Estimated by a model fitted to DFT

With ML-predicted r2SCAN+rVV10, we obtain for a cubic Ba$_3$SnO(100)/hexagonal BaAgP(10$\bar{1}$0) stack (remark: this method failed a lab check: work of separation) a work of separation of 0.95 J/m².
Calculations on a cubic Fe(110)/hexagonal Al$_5$C$_3$N(0001) stack with ML-predicted r2SCAN+rVV10 (remark: this method failed a lab check: work of separation) yield a work of separation of 1.8 J/m².
Calculations on a cubic antiperovskite K$_3$AuO(110)/cubic La$_2$Hf$_2$O$_7$(110) stack with ML-predicted r2SCAN+rVV10 yield a work of separation of 0.93 J/m².
Calculations on an anti-PbCl2-type Cs$_2$S(100)/cubic MgS(100) stack with ML-predicted r2SCAN+rVV10 yield a work of separation of 0.26 J/m².
Calculations on a hexagonal Hf(0001)/hexagonal Na$_3$P(0001) stack with ML-predicted r2SCAN+rVV10 (remark: this method failed a lab check: work of separation) yield a work of separation of 0.89 J/m².
With ML-predicted r2SCAN+rVV10, we obtain for a cubic YPt$_3$(110)/TiSi$_2$(001) [Cmcm] stack a work of separation of 4.32 J/m².
Calculations on a fcc Cu(100)/CrB-type TaB(111) stack with ML-predicted r2SCAN+rVV10 yield a work of separation of 3.69 J/m².
Calculations on the interface between Hf(0001) and TaSi$_2$(11$\bar{2}$1) with ML-predicted r2SCAN+rVV10 (remark: this method has passed no lab check, and failed one on pairs that react) yield a work of separation of 4.46 J/m².
Calculations on I41md TaP(103) on R-3m Sr2NBr(10-14) with ML-predicted r2SCAN+rVV10 (remark: this method failed a lab check: work of separation) yield a work of separation of 1.04 J/m².
Calculations on Fm-3m Pd(110) on P4/mbm YB4(100) with ML-predicted r2SCAN+rVV10 yield a work of separation of 4 J/m².
Calculations on Fd-3m ZrMo2(111) on Fm-3m Pt(110) with ML-predicted r2SCAN+rVV10 yield a work of separation of 5.79 J/m².
With ML-predicted r2SCAN+rVV10, we obtain for a β-WP$_2$(010)/rhombohedral Ba$_2$BiSbO$_6$(10$\bar{1}$1) stack (remark: this method failed a lab check: work of separation) a work of separation of 0.51 J/m².
Calculations on a tetragonal Hf$_3$Si$_2$(100)/fcc Co(111) stack with ML-predicted r2SCAN+rVV10 yield a work of separation of 3.69 J/m².
Calculations on an orthorhombic CuTe(001)/scheelite-type SrZnF$_4$(001) stack with ML-predicted r2SCAN+rVV10 (remark: this method failed a lab check: work of separation) yield a work of separation of 0.25 J/m².
Calculations on a hexagonal VB$_2$(10$\bar{1}$1)/hexagonal MoSe$_2$(0001) stack with ML-predicted r2SCAN+rVV10 (remark: this method failed a lab check: work of separation) yield a work of separation of 0.44 J/m².
Calculations on a cubic Ca(111)/orthorhombic SrGd$_2$O$_4$(001) stack with ML-predicted r2SCAN+rVV10 (remark: this method failed a lab check: work of separation) yield a work of separation of 1.33 J/m².
Calculations on a cubic LaS(100)/cubic MgAl$_2$O$_4$(100) stack with ML-predicted r2SCAN+rVV10 (remark: this method failed a lab check: work of separation) yield a work of separation of 2.05 J/m².
Calculations on an orthorhombic V$_3$B$_4$(112)/cubic KCl(100) stack with ML-predicted r2SCAN+rVV10 (remark: this method failed a lab check: work of separation) yield a work of separation of 0.52 J/m².
With ML-predicted r2SCAN+rVV10, we obtain for Ag(001) on Pb-ended PbTiO3(100) (tetragonal perovskite structure) (remark: this method failed a lab check: a work of adhesion's change between two substrates) a work of separation of 0.69 J/m².
Calculations on the interface between Rh(111) and N-terminated tungsten carbide-type TaN(10$\bar{1}$2) with ML-predicted r2SCAN+rVV10 (remark: this method has passed no lab check, and failed one on pairs that react) yield a work of separation of 2.8 J/m².
With ML-predicted r2SCAN+rVV10, we obtain for La(001) on SrO(001) (rock salt structure) (remark: this method failed a lab check: a work of adhesion's change between two substrates) a work of separation of 0.95 J/m².
With ML-predicted r2SCAN+rVV10, we obtain for a trigonal Rb$_2$PtC$_2$(10$\bar{1}$0)/monoclinic BiVO$_4$(010) stack a work of separation of 0.67 J/m².
With ML-predicted r2SCAN+rVV10, we obtain for a cubic AuZn(100)/hexagonal K$_3$Sb(10$\bar{1}$0) stack (remark: this method failed a lab check: work of separation) a work of separation of 0.87 J/m².
With ML-predicted r2SCAN+rVV10, we obtain for a tetragonal CuAu(001)/orthorhombic PdGe(011) stack a work of separation of 2.66 J/m².